formula & symmetry & case & theory & remark & result \\
\hline
monoclinic ArHoAuSe₃S & P2₁ & Au-site Sr & ML-DFT-HSE06 & further charges may be stable; 4f levels left out & trap depth Ec − Et (+/0) 0.83 eV \\
monoclinic Y₂AcRb₇F₁₆ & P2₁/c & - & ML-DFT-r2SCAN & - & average phonon frequency ⟨ω⟩ 176 cm^-1 \\
orthorhombic W₂O₁₁P₂ & Pnma & - & ML-DFT-r2SCAN & - & ν 0.190 \\
monoclinic Co₃Mg₄Sb₂O₁₂ & C2/c & - & ML-DFT-r2SCAN & - & predicted smallest same-k valence-to-conduction gap with SOC 1.35 eV \\